Predictions of a model fitted to DFT for real and hypothetical materials (not first-principles results).

compound, theory, remark, predicted Tauc optical gap [eV]
"non-crystalline W-Ge-Sb (35 at.% Ge and 15 at.% Sb, balance W)", ML-r2SCAN with HSE06's shift, a learned potential made the glass; this method failed a lab check, 2.0